Properties predicted by machine learning for possibly hypothetical materials (not calculations)

ML-r2SCAN with HSE06 band edges run on SnCaF6 (R-3), interstitial F, in the growth that favours it most (remark: further charges may be stable) finished: defect formation energy with E_F halfway between the VBM and CBM = 0.86 eV
ML-r2SCAN with HSE06 band edges run on beryllium sulphide (F-43m), F_S, in the growth that favours it most (remark: further charges may be stable) finished: defect formation energy with E_F halfway between the VBM and CBM = 1.48 eV
ML-r2SCAN with HSE06 band edges run on CaCdHf2O6 (P21/m), Sm_Cd, in the growth that favours it most (remark: further charges may be stable) finished: defect formation energy with E_F halfway between the VBM and CBM = -0.45 eV
ML-r2SCAN+rVV10 with HSE06 band edges run on CaPTe3 (P21/c), V_P, in the growth that favours it most (remark: further charges may be stable) finished: defect formation energy with E_F halfway between the VBM and CBM = 1.50 eV
ML-r2SCAN with HSE06 band edges run on CeZr3O8 (P-1), O_i, in the growth that favours it most (remark: further charges may be stable) finished: defect formation energy with E_F halfway between the VBM and CBM = 2.21 eV
ML-r2SCAN+rVV10 with HSE06 band edges run on SrLaAsTe (R3m), Sn_As, in the growth that favours it most (remark: further charges may be stable) finished: defect formation energy with E_F halfway between the VBM and CBM = 0.99 eV
ML-r2SCAN with HSE06 band edges run on CdGa2Se4 (Fd-3m), Cd vacancy, in the growth that favours it most (remark: further charges may be stable) finished: defect formation energy with E_F halfway between the VBM and CBM = 1.06 eV
ML-r2SCAN+rVV10 with HSE06 band edges run on KCu2Si3Se10 (P1), V_Si, in the growth that favours it most (remark: further charges may be stable) finished: defect formation energy with E_F halfway between the VBM and CBM = 1.29 eV
ML-r2SCAN+rVV10 with HSE06 band edges run on Nb2PS10 (P21212), F_S, in the growth that favours it most (remark: further charges may be stable) finished: defect formation energy with E_F halfway between the VBM and CBM = 1.26 eV
ML-r2SCAN with HSE06 band edges run on Rb3AuH6 (I4/mmm), Al_H, in the growth that favours it most (remark: further charges may be stable) finished: defect formation energy with E_F halfway between the VBM and CBM = 2.83 eV
ML-r2SCAN with HSE06 band edges run on TiGeO4 (Cmmm), Ga_Ti, in the growth that favours it most (remark: further charges may be stable) finished: defect formation energy with E_F halfway between the VBM and CBM = 0.57 eV
ML-r2SCAN with HSE06 band edges run on PtSbP (P21/c), Se_P, in the growth that favours it most (remark: further charges may be stable) finished: defect formation energy with E_F halfway between the VBM and CBM = 0.40 eV
ML-r2SCAN with HSE06 band edges run on Li4Ta3Ti2N9 (C2/c), N_Li, in the growth that favours it most (remark: further charges may be stable) finished: defect formation energy with E_F halfway between the VBM and CBM = 3.17 eV
an ML model of the study of a defect (r2SCAN+rVV10, against HSE06's band edges, with one trapped carrier's self-interaction removed) run on ZnBe3Se4 (Pmn21), Al on Be's site (remark: further charges may be stable) finished: mid-gap defect formation energy in the most favourable chemical-potential limit = 0.47 eV
ML-r2SCAN with HSE06 band edges run on Au3SnP7 (P21/m), S_P, in the growth that favours it most (remark: further charges may be stable) finished: defect formation energy with E_F halfway between the VBM and CBM = 1.43 eV
ML-r2SCAN with HSE06 band edges run on LuYMgS4 (Imma), interstitial Lu, in the growth that favours it most (remark: further charges may be stable) finished: defect formation energy with E_F halfway between the VBM and CBM = -1.15 eV
ML-r2SCAN with HSE06 band edges run on CaSi(VO4)2 (C2/m), Al on Si's site, in the growth that favours it most (remark: further charges may be stable) finished: defect formation energy with E_F halfway between the VBM and CBM = 0.41 eV
ML-r2SCAN+rVV10 with HSE06 band edges run on HgZnTe2 (Cm), Te vacancy, in the growth that favours it most (remark: further charges may be stable) finished: defect formation energy with E_F halfway between the VBM and CBM = 1.37 eV
ML-r2SCAN+rVV10 with HSE06 band edges run on As2Se2S (C2/m), N_Se, in the growth that favours it most (remark: further charges may be stable) finished: defect formation energy with E_F halfway between the VBM and CBM = 2.24 eV
ML-r2SCAN+rVV10 with HSE06 band edges run on AgCuCdGeSe4 (I-4), Y_Cd, in the growth that favours it most (remark: further charges may be stable) finished: defect formation energy with E_F halfway between the VBM and CBM = 1.18 eV
ML-r2SCAN+rVV10 with HSE06 band edges run on Ba2Al2GaFeO8 (P4/nbm), V_Ga, in the growth that favours it most (remark: further charges may be stable) finished: defect formation energy with E_F halfway between the VBM and CBM = 3.22 eV
an ML model of the study of a defect (r2SCAN+rVV10, against HSE06's band edges) run on ZnSiAs (Imm2), Pd_i (remark: further charges may be stable) finished: mid-gap defect formation energy in the most favourable chemical-potential limit = 1.54 eV
ML-r2SCAN+rVV10 with HSE06 band edges run on molybdenum sulfide selenide (P-6m2), P_S, in the growth that favours it most (remark: further charges may be stable) finished: defect formation energy with E_F halfway between the VBM and CBM = 0.66 eV
ML-r2SCAN+rVV10 with HSE06 band edges run on SrAs (P-62m), O_As, in the growth that favours it most (remark: further charges may be stable) finished: defect formation energy with E_F halfway between the VBM and CBM = 1.72 eV